Surrogate-model predictions

ML-r2SCAN+rVV10 run on Pnma LaYO3(001) on top of P4/nmm AgLaOS(102) finished: separation work = 1 J m⁻²
ML-r2SCAN+rVV10 run on P4/mbm Hf3Si2(100) on top of Fm-3m HfC(100) finished: separation work = 2.9 J m⁻²
ML-r2SCAN+rVV10 run on Cmc21 BaZnF4(010) on I4/mmm Ba2PbO4(001) finished: separation work = 0.8 J m⁻²
ML-r2SCAN+rVV10 run on Fm-3m YSb(100) on I41/amd WB(001) finished: separation work = 2.1 J m⁻²
ML-r2SCAN+rVV10 run on Pm-3m ScRh3(111) on P-3m1 CaMg2Sb2(0001) (remark: this method failed a lab check: work of separation) finished: separation work = 1.9 J m⁻²
ML-r2SCAN+rVV10 run on P63/mcm Nb5N6(0001) on top of P-3m1 Ta2C(0001) finished: separation work = 2.3 J m⁻²
ML-r2SCAN+rVV10 run on I4/mcm Ta2Ni(101) on top of R-3c TeO3(01-12) (remark: this method failed a lab check: work of separation) finished: separation work = 8.3 J m⁻²
ML-r2SCAN+rVV10 run on Pm-3m LaPb3(111) on P-62m CaAgP(0001) (remark: this method failed a lab check: work of separation) finished: separation work = 0.8 J m⁻²
ML-r2SCAN+rVV10 run on I4/mcm Mo2B(001) on top of Pnma BaCO3(101) (remark: this method failed a lab check: work of separation) finished: separation work = 0.8 J m⁻²
ML-r2SCAN+rVV10 run on I4/mmm NbGa3(001) on top of Pnma PdGe(011) finished: separation work = 2.1 J m⁻²
ML-r2SCAN+rVV10 run on AgMg(110)–C(001) (diamond structure) interface (remark: this method failed its lab check) finished: ideal work of separation (W_sep) = 2 J m⁻²
ML-r2SCAN+rVV10 run on Fm-3m Pd(110) on top of Cmcm VB(010) finished: separation work = 4.7 J m⁻²
ML-r2SCAN+rVV10 run on P21/m TaSe3(10-1) on Fm-3m PbS(110) (remark: this method failed a lab check: work of separation) finished: separation work = 0.3 J m⁻²
ML-r2SCAN+rVV10 run on Fm-3m ErSb(100) on top of F-43m ZnS(100) (remark: this method failed a lab check: work of separation) finished: separation work = 0.8 J m⁻²
ML-r2SCAN+rVV10 run on Pm-3m YMg(100) on top of R-3c Ga2O3(10-11) (remark: this method failed a lab check: work of separation) finished: separation work = 3.5 J m⁻²
ML-r2SCAN+rVV10 run on P42/mnm CrO2(100) on top of Fd-3m ZrW2(111) finished: separation work = 3.8 J m⁻²
ML-r2SCAN+rVV10 run on Ibam Ti6Ge5(110) on top of Pm-3m TmTl(111) finished: separation work = 2.5 J m⁻²
ML-r2SCAN+rVV10 run on Pnma PtSi(011) on C2/m Nb6C5(110) finished: separation work = 3.1 J m⁻²
ML-r2SCAN+rVV10 run on Fm-3m Yb(100) on Fd-3m Si(110) (remark: this method failed a lab check: work of separation) finished: separation work = 2.8 J m⁻²
ML-r2SCAN+rVV10 run on Im-3m W(100) on top of F-43m GaSb(100) (remark: this method failed a lab check: work of separation) finished: separation work = 3.4 J m⁻²
ML-r2SCAN+rVV10 run on Fd-3m Bi2Ru2O7(100) on top of Im-3m W(100) finished: separation work = 4.5 J m⁻²
ML-r2SCAN+rVV10 run on Co(0001) on Zr-ended SrZrO3(101) (orthorhombic perovskite structure) (remark: this method failed a lab check: a work of adhesion's change between two substrates) finished: ideal work of separation (W_sep) = 1.6 J m⁻²
ML-r2SCAN+rVV10 run on Im-3m V(110) on top of Pm-3m K3OI(110) (remark: this method failed a lab check: work of separation) finished: separation work = 0.4 J m⁻²
ML-r2SCAN+rVV10 run on I41/amd TiO2(112) on top of I41/a BaMoO4(001) finished: separation work = 1.1 J m⁻²